{"formula": "RbLi2AcSb2", "sg": "P-3m1", "xc": "ML-r2SCAN+rVV10", "mh [mₑ]": 0.47}
{"formula": "Rb6Al2B3AsP6", "sg": "P2_1/c", "xc": "ML-r2SCAN+rVV10", "mh [mₑ]": 1.96}
{"formula": "Cd(SH)Cl", "sg": "Cm", "xc": "ML-r2SCAN+rVV10", "mh [mₑ]": 1.30}
{"formula": "NiMoO(VO4)2", "sg": "Cm", "xc": "ML-r2SCAN+U", "mh [mₑ]": 4.1}
{"formula": "Cd9In3BiTe3Se12", "sg": "Cm", "xc": "ML-r2SCAN+rVV10", "mh [mₑ]": 0.76}
{"formula": "C20H20S2", "sg": "Pnn2", "xc": "ML-r2SCAN+rVV10", "mh [mₑ]": 5.3}
{"formula": "BaAgAsSe3", "sg": "P21/m", "xc": "ML-r2SCAN+rVV10", "mh [mₑ]": 1.00}
{"formula": "magnesium selenide", "sg": "P6_3mc", "xc": "ML-DFT-r2SCAN", "mh [mₑ]": 1.54}
{"formula": "FrSrAs", "sg": "P4/nmm", "xc": "ML-r2SCAN+rVV10", "mh [mₑ]": 1.35}
{"formula": "C4H10I3NZr", "sg": "P-1", "xc": "ML-r2SCAN+rVV10", "mh [mₑ]": 2.82}
{"formula": "Bi11O16(PO4)", "sg": "P1", "xc": "ML-DFT-r2SCAN", "mh [mₑ]": 8.2}
{"formula": "Cs2BaP2O7", "sg": "C2/c", "xc": "ML-DFT-r2SCAN", "mh [mₑ]": 9.3}
{"formula": "C8H7BrO2Sn", "sg": "P-1", "xc": "ML-r2SCAN+rVV10", "mh [mₑ]": 5.7}
{"formula": "CsRb2TlCd2Br8", "sg": "Pmc21", "xc": "ML-r2SCAN+rVV10", "mh [mₑ]": 1.59}
{"formula": "Mg2Fe9Ge2SbO22", "sg": "P2_1/m", "xc": "ML-r2SCAN+U", "mh [mₑ]": 3.8}
{"formula": "C8H14K2O12", "sg": "P2_1/c", "xc": "ML-r2SCAN+rVV10", "mh [mₑ]": 12.0}